1. Mg3IrO6 (R-3): ML-r2SCAN and HSE06 static dielectric constant κ 14.9
2. Zr<sub>2</sub>Pd<sub>2</sub>Ag (I4/mmm), neutral V<sub>Pd</sub>, Pd-rich: ML-r2SCAN formation enthalpy 2.32 eV
3. amorphous Ge24Sb3Te73: an ML model of a learned potential mass density 5.41 g cm⁻³
4. amorphous TiO<sub>2</sub>–SiO<sub>2</sub>–SrO–B<sub>2</sub>O<sub>3</sub> (36.1 mol% TiO<sub>2</sub>, 32.8 mol% SiO<sub>2</sub>, 21.9 mol% SrO, 9.3 mol% B<sub>2</sub>O<sub>3</sub>): ML-r2SCAN+rVV10 (remark: a learned potential made the glass) mass density 3.25 g cm⁻³
5. InAsP (P content 12.5%)/InP heterostructure (substrate: GaAs<sub>0.25</sub>Sb<sub>0.75</sub>(001)): ML-HSE06 + SOC (remark: this method failed a lab check) valence band offset of InAs<sub>0.875</sub>P<sub>0.125</sub> with respect to InP 0.35 eV
6. amorphous Te<sub>75</sub>Si<sub>21</sub>Se<sub>4</sub>: ML-r2SCAN+rVV10 (remark: a learned potential made the glass) Young's modulus 16.4 GPa
7. Y<sub>6</sub>PdP (C2/m): ML-r2SCAN+rVV10 plasma frequency ω<sub>p</sub> 1.72 eV
8. amorphous Si<sub>0.86</sub>La<sub>0.11</sub>Mg<sub>0.03</sub>O<sub>1.02</sub>N<sub>0.6</sub>: ML-r2SCAN (remark: a learned potential made the glass) formation energy E<sub>f</sub> -2.23 eV per atom
9. La<sub>8</sub>YSc<sub>7</sub>N<sub>16</sub> (P2<sub>1</sub>3), temperature: 300: ML-r2SCAN isotope-pure κ<sub>ph</sub> at T = 300 K, averaged over directions (BTE, r2SCAN) 2.35 W m-1 K-1
10. Cu2ZnGeTeS3 (Cm), substitutional praseodymium on the copper site: an ML model of the study of a defect (r2SCAN, against HSE06's band edges) (remark: further charges may be stable) E<sub>form</sub> (mid-gap Fermi level, growth conditions favoring the defect) 3.16 eV
11. C(0001) (P6<sub>3</sub>/mmc)/ZnSiN<sub>2</sub>(120) (Pna2<sub>1</sub>): ML-r2SCAN+rVV10 (remark: this method failed a lab check) work of separation 0.36 J m⁻²
12. LiTiHF<sub>6</sub> (P1): ML-r2SCAN (remark: without LO-TO splitting) top zone-centre optical mode 2813 cm-1
13. PbCuP<sub>2</sub>O<sub>7</sub> (P2<sub>1</sub>/c), Pb diffusion via vacancies, ion charge: 2, path: the easiest: ML-HSE06 on a learned potential's paths E<sub>m</sub> 1.65 eV
14. ZnGeP<sub>2</sub>(100) (I-42d)/TiO<sub>2</sub>(112) (I4<sub>1</sub>/amd): ML-r2SCAN+rVV10 (remark: this method failed a lab check) work of separation 0.67 J m⁻²
15. RuB<sub>2</sub>(100) (Pmmn)/SnO<sub>2</sub>(101) (P4<sub>2</sub>/mnm): ML-r2SCAN+rVV10 (remark: this method failed a lab check) work of separation 2.84 J m⁻²
16. Bi<sub>7</sub>Nb<sub>3</sub>O<sub>18</sub> (P1), H<sub>i</sub>: ML-DD-RSH-CAM (remark: further charges may be stable) (0/-1) thermodynamic transition level above the valence band edge 3.70 eV